triclinic CaPu$_{2}$O$_{5}$ (#2) by ML-r2SCAN → formation enthalpy -3.4 eV atom⁻¹
rhombohedral Sr$_{6}$Sb$_{2}$Te$_{3}$ (#167) by ML-r2SCAN+rVV10 → formation enthalpy -1.6 eV atom⁻¹